Estimated by a model fitted to DFT

Task: estimate the estimated r2SCAN+rVV10 result for the LaGa$_2$(10$\bar{1}$1) [P6/mmm]/GeTe(11$\bar{2}$0) [R3m] interface (remark: this method failed a lab check: work of separation).
Answer: ideal work of separation 1.25 J m-2

Q: What does estimated r2SCAN+rVV10 give for Mo(110) on NiGe(210) (MnP structure) (remark: this method has passed no lab check, and failed one on pairs that react)?
A: The ideal work of separation is 3.47 J m-2.

Task: estimate the estimated r2SCAN+rVV10 result for P-421c Pd4S(001) on I4/mmm OsAl2(001) (remark: this method failed a lab check: work of separation).
Answer: ideal work of separation 4.49 J m-2

Q: What does estimated r2SCAN+rVV10 give for Fm-3m Ag(111) on P-6m2 LiPd(10-10)?
A: The ideal work of separation is 2.45 J m-2.

Task: estimate the estimated r2SCAN+rVV10 result for the CsBr(110) [Pm$\bar{3}$m]/KAuO$_2$(010) [Pmmm] interface.
Answer: ideal work of separation 0.27 J m-2

Q: What does estimated r2SCAN+rVV10 give for the Ag(111) [Fm$\bar{3}$m]/CuInS$_2$(110) [I$\bar{4}$2d] interface (remark: this method failed a lab check: work of separation)?
A: The ideal work of separation is 1.07 J m-2.

Task: estimate the estimated r2SCAN+rVV10 result for the Ti$_3$Ge(110) [I$\bar{4}$]/Pd(110) [Fm$\bar{3}$m] interface.
Answer: ideal work of separation 4.37 J m-2

Q: What does estimated r2SCAN+rVV10 give for the Sr$_2$Ru$_3$O$_{10}$(10$\bar{1}$) [C2/m]/Al(110) [Fm$\bar{3}$m] interface?
A: The ideal work of separation is 4.71 J m-2.

Task: estimate the estimated r2SCAN+rVV10 result for P42/mnm MgH2(101) on P-4m2 Si3Ge(210) [diamond structure (310)].
Answer: ideal work of separation 1.22 J m-2

Q: What does estimated r2SCAN+rVV10 give for the Ag$_2$GeS$_3$(100) [Cmc2$_1$]/ScAlCO(01$\bar{1}$2) [R$\bar{3}$m] interface?
A: The ideal work of separation is 0.8 J m-2.

Task: estimate the estimated r2SCAN+rVV10 result for the Fe(110) [Im$\bar{3}$m]/YCuS$_2$(100) [Pnma] interface (remark: this method failed a lab check: work of separation).
Answer: ideal work of separation 1.7 J m-2

Q: What does estimated r2SCAN+rVV10 give for Cmcm YGe3(010) on R-3m Ba3P2O8(0001) (remark: this method failed a lab check: work of separation)?
A: The ideal work of separation is 0.56 J m-2.

Q: What does estimated r2SCAN+rVV10 give for the ZrTe$_5$(010) [Cmcm]/ZrTe$_2$(0001) [P$\bar{3}$m1] interface?
A: The ideal work of separation is 0.22 J m-2.

Task: estimate the estimated r2SCAN+rVV10 result for the Lu(0001) [P6$_3$/mmc]/BeS(111)B [F$\bar{4}$3m] interface (remark: this method failed a lab check: work of separation).
Answer: ideal work of separation 2 J m-2

Task: estimate the estimated r2SCAN+rVV10 result for Im-3m W(110) on P63/mmc AuSn(10-11).
Answer: ideal work of separation 3.03 J m-2

Task: estimate the estimated r2SCAN+rVV10 result for the ScSb(100) [Fm$\bar{3}$m]/Zr$_5$Te$_4$(110) [I4/m] interface.
Answer: ideal work of separation 0.81 J m-2

Task: estimate the estimated r2SCAN+rVV10 result for the WC(10$\bar{1}$0) [P$\bar{6}$m2]/In$_4$Te$_3$(010) [Pnnm] interface (remark: this method failed a lab check: work of separation).
Answer: ideal work of separation 0.82 J m-2

Q: What does estimated r2SCAN+rVV10 give for the ZrIr$_3$(100) [Pm$\bar{3}$m]/CoAl$_2$O$_4$(100) [Fd$\bar{3}$m] interface (remark: this method failed a lab check: work of separation)?
A: The ideal work of separation is 3.05 J m-2.

Q: What does estimated r2SCAN+rVV10 give for the Cu$_2$CdSnTe$_4$(101) [I$\bar{4}$2m]/SnSb$_2$Te$_4$(0001) [R$\bar{3}$m] interface?
A: The ideal work of separation is 0.27 J m-2.

Q: What does estimated r2SCAN+rVV10 give for the FeNi(101) [P4/mmm]/TiSi(110) [Pnma] interface?
A: The ideal work of separation is 3.29 J m-2.

Q: What does estimated r2SCAN+rVV10 give for Fm-3m PbTe(110) on Cmcm YBO3(100)?
A: The ideal work of separation is 0.98 J m-2.

Task: estimate the estimated r2SCAN+rVV10 result for Pa-3 PdAs2(100) on P4/mmm NbRu(110).
Answer: ideal work of separation 3.33 J m-2

Q: What does estimated r2SCAN+rVV10 give for the MgGeAs$_2$(001) [I$\bar{4}$2d]/LiAlSi(100) [F$\bar{4}$3m] interface?
A: The ideal work of separation is 2.83 J m-2.

Q: What does estimated r2SCAN+rVV10 give for the Bi$_2$O$_2$S(021) [Pnnm]/KLaTe$_2$(0001) [R$\bar{3}$m] interface?
A: The ideal work of separation is 0.36 J m-2.

Q: What does estimated r2SCAN+rVV10 give for the Ce(001)/TiAl-terminated antiperovskite-structured Ti$_3$AlC(001) interface (remark: this method has passed no lab check, and failed one on pairs that react)?
A: The ideal work of separation is 2.4 J m-2.

Q: What does estimated r2SCAN+rVV10 give for P21/c SrBiO3(10-1) on F-43m LiAlSi(110)?
A: The ideal work of separation is 3.18 J m-2.

Q: What does estimated r2SCAN+rVV10 give for the LaPb$_3$(100) [Pm$\bar{3}$m]/ScRh$_3$(100) [Pm$\bar{3}$m] interface?
A: The ideal work of separation is 3.19 J m-2.

Q: What does estimated r2SCAN+rVV10 give for the Co(0001)/B-terminated aluminium diboride-structured NbB$_2$(0001) interface (remark: this method has passed no lab check, and failed one on pairs that react)?
A: The ideal work of separation is 4.7 J m-2.

Task: estimate the estimated r2SCAN+rVV10 result for the PbCl$_2$(100) [Pnma]/NaF(100) [Fm$\bar{3}$m] interface.
Answer: ideal work of separation 0.16 J m-2

Task: estimate the estimated r2SCAN+rVV10 result for the Sn(100)/spinel-structured MgAl$_2$O$_4$(001) interface (remark: this method failed a lab check: a work of adhesion's change between two substrates).
Answer: ideal work of separation 0.46 J m-2

Task: estimate the estimated r2SCAN+rVV10 result for Pm-3m Ti3AlC(111) on I-42d MgGeP2(100) (remark: this method failed a lab check: work of separation).
Answer: ideal work of separation 3.01 J m-2

Q: What does estimated r2SCAN+rVV10 give for the CaAg(010) [Cmcm]/FeB(001) [Pnma] interface?
A: The ideal work of separation is 2 J m-2.